Throughout this document, values are a machine-learned model's estimates of what the named functional would produce, not calculations or measurements. Some random noise has been added.

Within the ML-r2SCAN meta-GGA approximation, the segregation energy (best interface site versus semiconductor bulk, negative values favour pile-up) for substitutional In on the Si site at the buried interface of zirconium disilicide (C49)-covered silicon (110) (remark: an idealized interface) takes the value about -1.5 eV.
Turning to the Cl interstitial adjacent to the Ti interstitial in α-Ge, the ML-HSE06 hybrid DFT binding energy (positive if they attract) (between neutral defects) amounts to about 0.67 eV.
For reference, the ML-r2SCAN+rVV10 impurity-modified work of separation for the interface between iridium (111) and Ti-ended Mn5Si3-structured pentatitanium trisilicide (10-11) containing 0.58 ML of P (remark: this method has passed no lab check, and failed one on pairs that react) is about 3.1 J/m².
Within ML-r2SCAN meta-GGA, the interface segregation energy (lowest-energy interface site minus semiconductor bulk site) for one Sb atom in place of a host Si atom at the buried interface of YGa6-covered silicon (111) (remark: an idealized interface) comes to about -1.33 eV.
Evaluating the segregation energy (negative when the best interface site is more stable than a site inside the semiconductor) for one Na atom in an interstitial position at the interface of germanium (001) with an overlayer of YSn3 (remark: an idealized interface) with ML-r2SCAN meta-GGA gives -1.62 eV.
Result for an overlayer of ruthenium aluminide (110) on α-MoB-structured molybdenum monoboride (112) with 2.6e14 atoms/cm² of Cr at the buried interface (remark: this method has passed no lab check, and failed one on pairs that react), ML-r2SCAN+rVV10 level, work of separation after relaxation: about 4.08 J/m².
Within ML-HSE06 hybrid DFT, the pairing energy (positive if bound) for neutral pair from neutral constituents for a H_O-La_In pair in bixbyite indium oxide comes to 0.0 eV.
Property: cumulative binding energy; system: the dopant-decorated vacancy BSn3V in diamond-cubic germanium (#227) (remark: all defects neutral); ML-HSE06 hybrid DFT value: 1.7 eV.
Estimated interfacial segregation energy (energy at the preferred interface site, taking the semiconductor interior as zero) for P on a host lattice site at the silicon (001) face beneath a layer of thallium (hcp) (remark: an idealized interface) (ML-r2SCAN meta-GGA): -1.0 eV.
For the segregation energy (best interface site versus semiconductor bulk, negative values favour pile-up) for an interface between diplatinum silicide and SiGe (001) containing one Mo atom in an interstitial position (remark: an idealized interface), the ML-r2SCAN meta-GGA value is about -0.2 eV.
For the interfacial segregation energy for a substitutional Te atom at the interface that germanium (001) forms with MgGa2 (remark: an idealized interface), the ML-r2SCAN meta-GGA value is about -1.5 eV.
Within the ML-HSE06 hybrid DFT approximation, the binding energy Eb for neutral defects (positive if bound) for a P-on-O substitution neighboring Hf at an interstitial site (P_{O}–Hf_{i}) in zinc oxide takes the value 2.9 eV.
The value we adopt for the ML-HSE06 hybrid DFT association energy (energy cost of separating the pair) for neutral pair from neutral constituents of the H–P complex (HTe–PTe) in ZnTe is 1.0 eV.
In this work, the separation energy per unit area (after relaxation, impurity kept on the side that minimizes the energy) for an overlayer of tin (100) on rock salt-structured zirconium nitride (001) with Mn at a coverage of 0.83 ML at the buried interface (remark: not checked against measurements) at the ML-r2SCAN meta-GGA level is 2.2 J/m².
At the ML-r2SCAN meta-GGA level, the interface segregation energy (lowest-energy interface site minus semiconductor bulk site) for an extra Cl atom between lattice sites at the interface between diplatinum silicide and silicon (110) (remark: an idealized interface) is -3.3 eV.
